These calculated values have been blurred a little, so none is exact

Q: What does approximate HSE06 give for the 1NN complex of F occupying one O site with a single La atom replacing Hf in HfO2 in Pca21?
A: The charge-neutral pair binding energy is 5.41 eV.